Estimates for ideal, clean interfaces

crystal; theory; remark; work of separation [J/m²]
Os (0001) coating on CoSi (110); ML-estimated r2SCAN+rVV10; this method has passed no lab check, and failed one on pairs that react; 4.3
R-3m PdCoO2(0001) on Pm-3n Mo3Si(100); ML-estimated r2SCAN+rVV10; -; 5.4
tetragonal K2PtCl4 (201)/orthorhombic BaPdS2 (010); ML-estimated r2SCAN+rVV10; -; 0.4
cubic GaAs (110)/cubic ZrOS (100); ML-estimated r2SCAN+rVV10; -; 1
cubic PbS (100)/rhombohedral TlBiS2 (10-14); ML-estimated r2SCAN+rVV10; -; 0.9
cubic Ir (100)/A15 Nb3Au (110); ML-estimated r2SCAN+rVV10; -; 6.2
Pm-3n V3Sn(110) on Cmcm Sr2Ta2O7(010); ML-estimated r2SCAN+rVV10; this method failed a lab check: work of separation; 2.1
Im-3m Nb(100) on Pm-3m CuAu3(110); ML-estimated r2SCAN+rVV10; -; 4.2
P63/mmc BaNiO3(11-20) on I-42m Ag2BaGeS4(001); ML-estimated r2SCAN+rVV10; -; 0.6
Cmcm VB(010) on Pm-3m TiTc(111); ML-estimated r2SCAN+rVV10; -; 5.4
D03 Fe3Al (100)/cubic NaF (100); ML-estimated r2SCAN+rVV10; this method failed a lab check: work of separation; 0.6
Cr (110) coating on V-terminated V3Si (111); ML-estimated r2SCAN+rVV10; this method has passed no lab check, and failed one on pairs that react; 4.1
C15 YPt2 (110)/MAX-phase Ti2GaN (0001); ML-estimated r2SCAN+rVV10; -; 4.6
P21/m In6S7(001) on C2/m Sb2AsS2(20-1); ML-estimated r2SCAN+rVV10; -; 0.3
Fm-3m Rh2P(110) on P31c Si3N4(10-10); ML-estimated r2SCAN+rVV10; this method failed a lab check: work of separation; 2
rutile RuO2 (101)/cubic Ca (100); ML-estimated r2SCAN+rVV10; -; 3.8
C2/c LaNbO4(110) on Fm-3m CaF2(111); ML-estimated r2SCAN+rVV10; -; 0.7
cubic YbHg (110)/B2 VTc (111); ML-estimated r2SCAN+rVV10; -; 2.8
D022 NbGa3 (001)/tetragonal TlInSe2 (211); ML-estimated r2SCAN+rVV10; this method failed a lab check: work of separation; 1.1
Bi (0001) coating on corundum-type In2O3 (0001); ML-estimated r2SCAN+rVV10; this method failed a lab check: a work of adhesion's change between two substrates; 0.6
bcc Li (110)/tetragonal Zr2Si (001); ML-estimated r2SCAN+rVV10; -; 1.9
trigonal Ho2O2Se (0001)/rhombohedral RbHoSe2 (0001); ML-estimated r2SCAN+rVV10; -; 0.2
ε-ZnO2H2 (001)/orthorhombic BeSiN2 (010); ML-estimated r2SCAN+rVV10; -; 2.6
tetragonal ZrSiSe (001)/rhombohedral ZnTiO3 (0001); ML-estimated r2SCAN+rVV10; this method failed a lab check: work of separation; 0.5